# Surrogate-model predictions for materials that may not exist

K2Mg2AsN (space group P4mm) was studied in ML-r2SCAN meta-GGA, where its hole mass equals 0.95 m_e.